Properties predicted by machine learning (not simulated directly):

Q: What does ML-r²SCAN give for intermetallic Ni$_6$MoIrPt$_3$ in Pmm2?
A: The ħω_p is 3.40 eV.